# Surrogate-model predictions for materials that may not exist

With ML-DFT (r2SCAN), we obtain for the (100) surface of Ge2O3 [Pbcn] (from the bulk band edges) an ionization energy of 5.67 eV.

With ML-r2SCAN+rVV10 with HSE06 band edges, we obtain for the Ni(111)–PtTe₂ monolayer interface (remark: this method failed a lab check) an electron barrier of 1.00 eV.